A fitted model's guesses:

formula, space group, case, method, remark, result
UIrGa, P-62m, (30-32) surface, ML-RPBE, -, adsorption energy of H by RPBE -0.37 eV
cubic AuZn (111)/cubic InSb (110), -, -, ML-r2SCAN+rVV10, this method failed a lab check, work of separation 1.30 J/m²
"PtRh/a-Al₂O₃ interface, interfacial oxygen 4.5 nm⁻²", -, -, ML-r²SCAN, a learned potential made the glass, unrelaxed work of separation 1.64 J/m²
Cd₃BeTe₄ (110), I4̄2m, -, ML-r2SCAN+rVV10, -, surface energy 0.40 J/m2
Mo₂Nb₃C, P4₁32, -, "ML-r2SCAN, quasi-harmonic to first order", -, mean linear thermal expansion at 300 K by r2SCAN 5.1 10⁻⁶/K
non-crystalline Ge₀.₄₂Te₀.₃₆Pb₀.₂₂O₁.₇₈, -, -, ML-r2SCAN+rVV10, a learned potential made the glass, formation energy -1.44 eV/atom
tetragonal TiAlN₂ (001) [rock salt (100)]/orthorhombic YGe (010), -, -, ML-r2SCAN+rVV10, this method failed a lab check, work of separation 1.65 J/m²
CoV₃N₂₀O₅₆, C2, -, ML-HSE, -, estimated band gap 2.41 eV
"PbZr₀.₂₅Ti₀.₇₅O₃–BaZrO₃ heterointerface, (001) orientation, at the in-plane lattice constant of La₀.₅Y₀.₅ScO₃", -, -, an ML model of a dielectric-dependent hybrid with spin–orbit coupling, this method failed a lab check, electron barrier from the first layer into the second 1.55 eV
K2MgF4, C2/m, (11-1) surface, ML-r2SCAN+rVV10, -, ionization potential 6.85 eV
YNaCs₂I₆ (331), Fm3̄m, -, ML-r2SCAN+rVV10, -, ionization potential 5.96 eV
non-crystalline As₁₄Ge₉Sb₁₄Se₆₃, -, -, ML-r2SCAN+D3, a learned potential made the glass, formation energy -0.13 eV/atom
Dy₂CuSe₂O₁₄Mo₂, P1̄, -, ML-r²SCAN, without LO-TO splitting, highest zone-center phonon 968 cm-1
TlMg2NbO6, R3, (0001) surface, ML-r²SCAN, -, surface energy 1.03 J/m2
ZrNi₂Ga/AlGaSb₂ (110) metal-semiconductor junction, -, -, ML-r2SCAN with HSE06 band edges, this method failed a lab check, electron barrier 0.30 eV
orthorhombic BaAu₂P₄ (001) on a hexagonal MoSe₂ (0001) substrate, -, -, ML-r2SCAN+rVV10 with HSE06 band edges, -, valence offset (film less substrate) 0.36 eV
Ag₂TiCsH₃S₅, P1̄, -, ML-HSE, -, estimated band gap 2.52 eV
C2H4Te2SeS, Pc, -, ML-r2SCAN+D4, -, bulk modulus 12.8 GPa
hexagonal Pr (0001)/trigonal Er₂O₂Se (0001), -, -, ML-r2SCAN+rVV10, this method failed a lab check, work of separation 1.25 J/m²
Cu4SnP10, R3m, Ge on P's site, ML-r2SCAN with HSE06 band edges, further charges may be stable, transition level above valence band (+1/0) 0.13 eV
NpLa₃Cs₃O₈, R3̄m, -, ML-r2SCAN+rVV10, -, electron effective mass 0.99 m_e
W₈Ca₃Sr₂₁N₃₂ (131), Cmc2₁, -, ML-r2SCAN+rVV10, -, ionization potential 2.55 eV
amorphous Si90Sc10 oxide, -, -, ML-r²SCAN, a learned potential made the glass, estimated gap with tail states 4.82 eV
Re₂Ga (0001), P3̄m1, -, ML-r²SCAN, -, surface energy 1.80 J/m2